These calculated values have been blurred a little, so none is exact

With approximate HSE06 hybrid DFT, we obtain for Sn_Ga-Sn_Ga in β-gallium(III) oxide in #12 a binding energy (positive if they attract) (Sn_Ga(+1) + Sn_Ga(+1) → Sn_Ga–Sn_Ga(+2)) of -0.66 eV.

With approximate HSE06 hybrid DFT, we obtain for Hf_Si-Si_N in β-silicon nitride a binding energy (positive if they attract) (Hf_Si(-1) + Si_N(-1) → Hf_Si–Si_N(-2)) of -0.28 eV.

Calculations on F_O-V_Al in alpha-aluminum oxide in #167 with approximate HSE06 hybrid DFT (remark: v_Al can rearrange into a lower defect) yield a binding energy (positive if they attract) (F_O(+1) + v_Al(-1) → F_O–v_Al(0)) of 1.64 eV.

Calculations on Zn_In-V_O in cubic indium(III) oxide with approximate HSE06 hybrid DFT (remark: the host may rearrange around Zn_In(+1)) yield a binding energy (positive if they attract) (Fermi level at the host's own trapped hole's level) of 0.17 eV.

Calculations on W_In-Fᵢ in monoclinic IGZO in #10 (long-range-ordered alloy) with approximate HSE06 hybrid DFT (remark: W_In(+3) may not be converged; F_i can rearrange into a lower defect) yield a binding energy (positive if they attract) (Fermi level at the valence band's top) of -0.24 eV.

With approximate HSE06 hybrid DFT, we obtain for B_Be-Hᵢ in bromellite (beryllia) a binding energy (positive if they attract) (between neutral defects) of 4.76 eV.

With approximate HSE06 hybrid DFT, we obtain for C_O-Hᵢ in m-hafnia a binding energy (positive if they attract) (C_O(-2) + H_i(-1) → C_O–H_i(-3)) of -0.16 eV.

With approximate HSE06 hybrid DFT, we obtain for N_C-O_C in 4H-silicon carbide a binding energy (positive if they attract) (Fermi level at mid-gap) of -0.9 eV.